Formula, Symmetry, Method, Result
Nb3Zn3Ag3RhAu3, Immm, ML-r²SCAN, plasma frequency 3.85 eV
BaNi3, R-3m, ML-r²SCAN, plasma frequency 2.86 eV
ZrCo5Rh4, P4/m, ML-r²SCAN, plasma frequency 3.80 eV
YMnCoC2, I-4m2, ML-r²SCAN, plasma energy ħω_p (r2SCAN) 3.88 eV
MgSr2CaNi, P4/mmm, ML-r²SCAN, plasma frequency 3.34 eV
Fe2Au3, I4/mmm, ML-r²SCAN, plasma frequency 6.05 eV
ordered Hf4Zr0.5Ti0.5Rh, P4/mmm, ML-r²SCAN, plasma frequency 3.22 eV
CaLa4Th2GaAsN2, P1, ML-r²SCAN+rVV10, plasma frequency 2.20 eV